This document contains no calculations or measurements, only machine-learned estimates of what each named method would give. Some random noise has been added.

What does surrogate HSE06 give for the binding energy (cost of moving the two defects far apart, all species neutral) of an interstitial Sc atom immediately neighbouring vanadium substituting for Ge in SiGe, ordered as zinc blende (the real alloy is random)? 1.7 eV.
Going by surrogate HSE06, the defect-pair binding energy (all species neutral, positive for attraction) for silicon with Br at a site normally held by Si sitting right next to the S-on-Si substitution should be 2.5 eV.
With exchange and correlation described by surrogate HSE06, the sequential binding energy (energy with which the preformed neutral cluster holds one further neutral interstitial) for a monovacancy with three Se substituted in its first shell in silicon after capturing an extra Ni atom between lattice sites is 1.32 eV.
If you need the complex binding energy (sum of the two neutral formation energies minus that of the neutral pair) for the S_i defect in the first coordination shell of substitutional C on the Ge site in SiGe (F-43m), surrogate HSE06 gives about 0.8 eV.
The entry for a single SeGeV defect in Si (remark: all defects neutral) records the surrogate HSE06 total cluster binding energy as 2.9 eV.
We consider a single Nb interstitial adjacent to a single In atom replacing Si in Si (remark: all defects neutral), for which the surrogate HSE06 pairwise binding energy is 1.60 eV.
For a system consisting of vanadium on the Ge sublattice and Co occupying one Ge site on neighbouring sites in SiGe, ordered as zinc blende (the real alloy is random), the surrogate HSE06 pair stabilization energy (energy saved by combining two neutral defects into a neutral complex) is 1.3 eV.
For reference, the surrogate HSE06 neutral-pair binding energy for SiGe, ordered as zinc blende (the real alloy is random) with a single Ta atom replacing Ge sitting right next to the P-on-Ge substitution is 0.83 eV.
The table lists the surrogate HSE06 sequential binding energy (energy with which the preformed neutral cluster holds one further neutral interstitial) for the Al_i defect bound to the Al3V cluster in silicon as 2.57 eV.
At the surrogate HSE06 level, the incremental interstitial binding energy for a single Pt interstitial attached to the P4V complex in germanium (remark: all defects neutral) is 4.1 eV.
What does surrogate HSE06 give for the interstitial binding energy (relative to the existing neutral cluster and a distant neutral interstitial, positive if bound) of an interstitial C atom added to a dopant-vacancy complex of composition C2V in Si? 2.9 eV.
The short answer is that the surrogate HSE06 binding energy (energy released when two neutral defects form a neutral pair) for S at an interstitial site adjacent to Co occupying one Ge site in SiGe is 0.8 eV.
Density functional theory with surrogate HSE06 puts the binding energy (energy released when two neutral defects form a neutral pair) for the first-neighbour pair formed by one P atom in place of a host Ge atom and a substitutional Hf atom in germanium at about 1.28 eV.
Surrogate HSE06 trapping energy (energy released when the neutral cluster binds one more neutral interstitial) for interstitial Ti attached to a single InV defect in Si (Fd-3m): about 1.9 eV.
Surrogate HSE06 | a defect pair in SiGe (F-43m) with a single Pt interstitial next to one Ru atom in an interstitial position | binding energy (drop in energy from two distant neutral defects to one neutral pair) | about 1.1 eV
